Formula  Symmetry  Functional  Remark  Result
fcc Au(110) on a tetragonal BaSrTi2O6(100) [perovskite (110)] substrate  -  ML-r2SCAN+rVV10 with HSE06 band edges  this method failed a lab check  electron barrier 0.47 eV
NaPuVF6  P-31c  ML-HSE  -  estimated band gap 2.40 eV